Learned estimates of DFT results for materials that may not exist (not calculations).

With ML-HSE06, we obtain for the (231) facet of Mn3TeS2 [Ibam, #72] (from the bulk band edges) a valence band maximum below the vacuum level of 6.04 eV.
Calculations on Cs2CaMn2I4O15 [C2221, #20] with ML-r2SCAN yield a hole effective mass mh* of 16.6 m0.